Surrogate-model predictions

Task: estimate the surrogate r²SCAN+rVV10 result for P63/m Nb3Se4(10-10) on Fm-3m Rb2PtCl6(110) (remark: this method failed a lab check: work of separation).
Answer: work of separation per unit area 1.05 J/m^2

Q: What does surrogate r²SCAN+rVV10 give for a NaI (110)/CuGaSe2 (110) stack?
A: The work of separation per unit area is 0.29 J/m^2.

Q: What does surrogate r²SCAN+rVV10 give for a SrSn (001)/LaRu2 (111) stack?
A: The work of separation per unit area is 1.69 J/m^2.

Task: estimate the surrogate r²SCAN+rVV10 result for a Ho (0001)/RuGa2 (001) stack (remark: this method failed a lab check: work of separation).
Answer: work of separation per unit area 3.33 J/m^2

Task: estimate the surrogate r²SCAN+rVV10 result for Pm-3m HoMg(100) on Pm-3m KHgF3(110) (remark: this method failed a lab check: work of separation).
Answer: work of separation per unit area 5.18 J/m^2

Task: estimate the surrogate r²SCAN+rVV10 result for Fm-3m PbSe(100) on I4/mmm Ba3In2O6(001).
Answer: work of separation per unit area 1.08 J/m^2

Q: What does surrogate r²SCAN+rVV10 give for a TiGe2 (111)/In (110) stack?
A: The work of separation per unit area is 1.23 J/m^2.

Q: What does surrogate r²SCAN+rVV10 give for a PtS (110)/V2O5 (001) stack?
A: The work of separation per unit area is 0.46 J/m^2.

Q: What does surrogate r²SCAN+rVV10 give for a MgPd (100)/NbGe2 (0001) stack?
A: The work of separation per unit area is 3.03 J/m^2.

Q: What does surrogate r²SCAN+rVV10 give for a BaSe3 (100)/cubic GeTe (111) stack?
A: The work of separation per unit area is 0.55 J/m^2.

Task: estimate the surrogate r²SCAN+rVV10 result for Fm-3m Ac(100) on Cmmm Nb5B6(010).
Answer: work of separation per unit area 2.43 J/m^2

Task: estimate the surrogate r²SCAN+rVV10 result for a SiTe2 (10-10)/KH (110) stack (remark: this method failed a lab check: work of separation).
Answer: work of separation per unit area 0.25 J/m^2

Q: What does surrogate r²SCAN+rVV10 give for an Al (100)/LaH2 (110) stack?
A: The work of separation per unit area is 1.3 J/m^2.

Q: What does surrogate r²SCAN+rVV10 give for the interface between Cu (111) and Sc2Si2O7 (110) (remark: this method failed a lab check: a work of adhesion's change between two substrates)?
A: The interface separation energy is 0.75 J/m^2.

Task: estimate the surrogate r²SCAN+rVV10 result for Pnma Ni2Si(100) on Im-3m Mo(100).
Answer: work of separation per unit area 5.1 J/m^2

Q: What does surrogate r²SCAN+rVV10 give for a ScPd3 (111)/Ni3Si (111) stack?
A: The work of separation per unit area is 3.62 J/m^2.

Task: estimate the surrogate r²SCAN+rVV10 result for the interface between Al (111) and YB-terminated YB2 (11−21) (remark: this method has passed no lab check, and failed one on pairs that react).
Answer: interface separation energy 2.28 J/m^2

Q: What does surrogate r²SCAN+rVV10 give for a Cu3Au (100)/FeRh (110) stack?
A: The work of separation per unit area is 3.55 J/m^2.

Q: What does surrogate r²SCAN+rVV10 give for the interface between CuZn (110) and BaO (001) (remark: this method failed a lab check: a work of adhesion's change between two substrates)?
A: The interface separation energy is 0.86 J/m^2.

Q: What does surrogate r²SCAN+rVV10 give for a Pt (110)/NiSi2 (111) stack?
A: The work of separation per unit area is 4.48 J/m^2.

Q: What does surrogate r²SCAN+rVV10 give for a CoSi (100)/Ru (0001) stack?
A: The work of separation per unit area is 4.2 J/m^2.

Q: What does surrogate r²SCAN+rVV10 give for the interface between Rh (001) and Pd-terminated PdCoO2 (0001) (remark: this method has passed no lab check, and failed one on pairs that react)?
A: The interface separation energy is 4.71 J/m^2.

Q: What does surrogate r²SCAN+rVV10 give for a K2PtS2 (011)/KYS2 (0001) stack?
A: The work of separation per unit area is 0.51 J/m^2.

Task: estimate the surrogate r²SCAN+rVV10 result for P63/mmc AuSn(10-11) on P4/nmm ThOTe(001) (remark: this method failed a lab check: work of separation).
Answer: work of separation per unit area 0.65 J/m^2

Q: What does surrogate r²SCAN+rVV10 give for a HfMo2 (110)/ZrS (001) stack?
A: The work of separation per unit area is 2.3 J/m^2.

Task: estimate the surrogate r²SCAN+rVV10 result for a MgF2 (110)/Ca3SiO (100) stack.
Answer: work of separation per unit area 0.92 J/m^2

Q: What does surrogate r²SCAN+rVV10 give for a CdCl2 (0001)/CaS (100) stack?
A: The work of separation per unit area is 0.24 J/m^2.

Task: estimate the surrogate r²SCAN+rVV10 result for a BaAg2 (121)/SnS2 (0001) stack (remark: this method failed a lab check: work of separation).
Answer: work of separation per unit area 1.05 J/m^2

Task: estimate the surrogate r²SCAN+rVV10 result for a cubic C (100)/SbI3 (10-11) stack.
Answer: work of separation per unit area 0.73 J/m^2

Q: What does surrogate r²SCAN+rVV10 give for Cmcm ZrGe2(010) on Fddd Ag2SO4(011) (remark: this method failed a lab check: work of separation)?
A: The work of separation per unit area is 1.73 J/m^2.

Task: estimate the surrogate r²SCAN+rVV10 result for a CoSi (100)/α-W (100) stack.
Answer: work of separation per unit area 5.18 J/m^2

Task: estimate the surrogate r²SCAN+rVV10 result for a WC (10-10)/ScPd3 (110) stack.
Answer: work of separation per unit area 3.63 J/m^2